Machine-learning estimates, not calculations

Task: estimate the surrogate r2SCAN+rVV10 result for MoSi2-type OsAl₂(101) covered by CsCl-type HoMg(110) (remark: this method failed a lab check: work of separation).
Answer: work of separation 2.99 J/m²

Q: What does surrogate r2SCAN+rVV10 give for tetragonal AlInAs₂(112) [zincblende (110)] covered by cubic VN(100) (remark: this method failed a lab check: work of separation)?
A: The work of separation is 0.9 J/m².

Q: What does surrogate r2SCAN+rVV10 give for hexagonal Co(101̄1) covered by orthorhombic Cr₃C₂(001)?
A: The work of separation is 4.94 J/m².

Q: What does surrogate r2SCAN+rVV10 give for tetragonal CuAu(101) covered by Mn5Si3-type Ti₅Si₃(101̄1)?
A: The work of separation is 3.19 J/m².

Q: What does surrogate r2SCAN+rVV10 give for Fd-3m LuIr2(111) on Fm-3m CaF2(111) (remark: this method failed a lab check: work of separation)?
A: The work of separation is 0.86 J/m².

Task: estimate the surrogate r2SCAN+rVV10 result for orthorhombic FeP₂(101) covered by orthorhombic Y₃Ge₅(011) (remark: this method failed a lab check: work of separation).
Answer: work of separation 2.36 J/m²

Q: What does surrogate r2SCAN+rVV10 give for marcasite-type OsSb₂(010) covered by trigonal CaMg₂Sb₂(101̄1)?
A: The work of separation is 0.6 J/m².

Task: estimate the surrogate r2SCAN+rVV10 result for Im-3m Mo(110) on Fdd2 PtF4(110) (remark: this method failed a lab check: work of separation).
Answer: work of separation 4.28 J/m²

Task: estimate the surrogate r2SCAN+rVV10 result for Pm-3m FeCo(110) on Cmcm YSi(010).
Answer: work of separation 2.65 J/m²

Task: estimate the surrogate r2SCAN+rVV10 result for Pm-3m LiTl(100) on P63/mmc C(0001).
Answer: work of separation 0.75 J/m²

Q: What does surrogate r2SCAN+rVV10 give for orthorhombic PtGe₂(010) covered by tetragonal TiGa₃(112)?
A: The work of separation is 2.13 J/m².

Q: What does surrogate r2SCAN+rVV10 give for hexagonal WC(112̄0) covered by hexagonal Dy(101̄0)?
A: The work of separation is 3.73 J/m².

Task: estimate the surrogate r2SCAN+rVV10 result for hexagonal WSe₂(0001) covered by orthorhombic RuSb₂(110).
Answer: work of separation 0.33 J/m²

Q: What does surrogate r2SCAN+rVV10 give for hexagonal Re(101̄0) covered by tetragonal Co₂B(211)?
A: The work of separation is 5 J/m².

Task: estimate the surrogate r2SCAN+rVV10 result for Na(110) on GaN(11−20) (wurtzite structure) (remark: this method failed its lab check).
Answer: work of separation 0.96 J/m²

Task: estimate the surrogate r2SCAN+rVV10 result for I4/mcm BaTe2(100) on C2/m ZnV2O6(10-1).
Answer: work of separation 0.67 J/m²

Q: What does surrogate r2SCAN+rVV10 give for rhombohedral RbTbS₂(101̄4) covered by CsCl-type YAg(100) (remark: this method failed a lab check: work of separation)?
A: The work of separation is 1.45 J/m².

Q: What does surrogate r2SCAN+rVV10 give for tetragonal BaSrTi₂O₆(110) [perovskite (100)] covered by cubic CoGa(110) (remark: this method failed a lab check: work of separation)?
A: The work of separation is 1.48 J/m².

Task: estimate the surrogate r2SCAN+rVV10 result for trigonal Mg₃Sb₂(0001) covered by tetragonal Na₂HgO₂(001).
Answer: work of separation 0.84 J/m²

Q: What does surrogate r2SCAN+rVV10 give for full-Heusler Co₂MnAl(111) covered by hexagonal NiSb(0001)?
A: The work of separation is 4.8 J/m².

Task: estimate the surrogate r2SCAN+rVV10 result for olivine-type BeAl₂O₄(010) covered by hexagonal Zn(0001) (remark: this method failed a lab check: work of separation).
Answer: work of separation 0.82 J/m²

Task: estimate the surrogate r2SCAN+rVV10 result for face-centered cubic Pt(111) covered by orthorhombic Nb₂B₃(010).
Answer: work of separation 5.37 J/m²

Task: estimate the surrogate r2SCAN+rVV10 result for orthorhombic Pd₃B(001) covered by cubic MgAu(110).
Answer: work of separation 2.69 J/m²

Task: estimate the surrogate r2SCAN+rVV10 result for In(101)/Y-terminated YB₂(0001) (remark: this method has passed no lab check, and failed one on pairs that react).
Answer: work of separation 2.13 J/m²

Task: estimate the surrogate r2SCAN+rVV10 result for anti-K2NiF4-type Ca₄P₂O(110) covered by cubic RbCl(100).
Answer: work of separation 0.4 J/m²

Q: What does surrogate r2SCAN+rVV10 give for tetragonal CuInSe₂(101) covered by cubic TiNiSn(110)?
A: The work of separation is 1.76 J/m².

Q: What does surrogate r2SCAN+rVV10 give for rhombohedral YOF(011̄2) covered by orthorhombic GeSe(100)?
A: The work of separation is 0.53 J/m².

Task: estimate the surrogate r2SCAN+rVV10 result for tetragonal AlInP₂(100) [zincblende (110)] covered by tetragonal CdGeAs₂(100).
Answer: work of separation 0.85 J/m²

Q: What does surrogate r2SCAN+rVV10 give for CuAu(101)/Sr-terminated SrZrO₃(101) (remark: this method failed a lab check: a work of adhesion's change between two substrates)?
A: The work of separation is 0.93 J/m².

Task: estimate the surrogate r2SCAN+rVV10 result for tetragonal InBi(001) covered by hexagonal Hf(101̄0).
Answer: work of separation 2.05 J/m²

Q: What does surrogate r2SCAN+rVV10 give for face-centered cubic Au(111) covered by cubic Ir₃Ge₇(110)?
A: The work of separation is 2.06 J/m².

Q: What does surrogate r2SCAN+rVV10 give for hexagonal Hf₅Al₃N(101̄0) covered by cubic MgPd(110)?
A: The work of separation is 3.21 J/m².